Output of a DFT surrogate for possibly hypothetical materials:

formula; symmetry; method; magnitude of the valence-band spin splitting [meV]
Ag2CaF18NbTc2; C2; ML-r2SCAN + SOC; 1.00
Cl9MgSn2Tl3; P-3m1; ML-r2SCAN + SOC; 0.00
Ag2Cl4RbTl; I222; ML-r2SCAN + SOC; 0.00
Ba2HIO6; Pmn2_1; ML-r2SCAN + SOC; 0.11
K3Al7S12; P21; ML-r2SCAN + SOC; 0.18
BaLi2HfF8; P2/m; ML-r2SCAN + SOC; 0.00
Ba3Mg2P4; C2/m; ML-r2SCAN + SOC; 0.00
CsRbLi2Ag4Br4Cl4; Pmm2; ML-r2SCAN + SOC; 0.10
C12H16OS2; P-1; ML-r2SCAN + SOC; 0.00
Ga3Ge2O14Ra3Sb; P321; ML-r2SCAN + SOC; 11.64
BaBi2OSr3; I4mm; ML-r2SCAN + SOC; 0.00
C15H17BO; P21; ML-r2SCAN + SOC; 0.01
BaAlSi5O2N7; P1; ML-r2SCAN + SOC; 0.19
Nb2O11PbV2; R-3m; ML-r2SCAN + SOC; 0.00
Ba2CsSbTe5; Cmc2_1; ML-r2SCAN + SOC; 14.83
Cs4Ge2PbSn; I-4; ML-r2SCAN + SOC; 21.10
Au3Cl2Cs16I23; P-42_1m; ML-r2SCAN + SOC; 0.08
H4Li6S; Cmcm; ML-r2SCAN + SOC; 0.00
MgS2Sr; P3m1; ML-r2SCAN + SOC; 0.02
AgBa2LiP2; P-6m2; ML-r2SCAN + SOC; 0.02
F4H14HfN2O2Se6; C2/c; ML-r2SCAN + SOC; 0.00
Br5CdCs3; P4/mbm; ML-r2SCAN + SOC; 0.00
lead(II) metasilicate (PbSiO3); R-3; ML-r2SCAN + SOC; 0.00
BaCr7Bi9S25; C2; ML-r2SCAN + SOC; 1.98
RbSeF5; Pnma; ML-r2SCAN + SOC; 0.00
AgBi2Cs3K2; P6_3; ML-r2SCAN + SOC; 10.43
Al2Mg2S2Se3; P2_12_12_1; ML-r2SCAN + SOC; 0.03
Cl7F2NpPo; P2_12_12_1; ML-r2SCAN + SOC; 8.75
W7TiSe16; P-6m2; ML-r2SCAN + SOC; 10.92
BeDy2MgSe5; Cmc2_1; ML-r2SCAN + SOC; 0.25
Mg4STe3; C2/m; ML-r2SCAN + SOC; 0.00
niobium dioxide fluoride (NbO2F); I-4; ML-r2SCAN + SOC; 0.03